Estimates, from a fitted model

Columns: ML-estimated dielectric constant; ML-estimated room-temperature thermal conductivity [W/(m K)]
selenium hexafluoride is 3.6 1.47
La0.3Ca0.7MnO3 is 30 2.85
lithium chlorate is 5.7 1.71
V2Te3O11 is 22 1.93
SrBe2Al2O6 is 9 3.64
Sr2NiSi2O7 (P-421m) is 8 2.59
Mg4ErB3O10 is 9 3.46
Ba3MgO4 is 21 1.43
PbTi0.32Sn0.68O3 is 400 1.95
CeVS4 is 14 1.57
Y2S2O7 is 9 4.41
GdCoO3 is 18 5.6
Nb2Co4Se9 is 18 1.91
BaCaTa2O7 is 44 1.68
SrMg(SiO3)2 is 7.8 4.24
ZnTe2 is 22 1.52
Mn2Te3Se8 is 20 1.06
ferric iodide is 6.6 1.11
ZrTe0.8S1.2 is 33 3.70
Te2H3CO7 is 12 1.30
NaTa0.26Nb0.74O3 (Pbcm) is 71 1.81
Na5Yb(MoO4)4 is 8 2.33
Rb5Ca3IrBr15 is 6.7 0.61
Ba3ZnP2O9 is 12 1.89
GeC is 10 536
Ba2Ce0.016YTa0.1Nb0.9O6.032 is 43 2.96
SmTiSbO6 is 21 4.01
O0.95Si0.05 (C2/c) is 4.2 1.97
Pt4S8Sr is 14 4.59
YMn0.97Co0.03O3 is 18 3.30
H5Sb (P63/mmc) is 6.5 3.31
SmNaH4SO5 is 8 1.05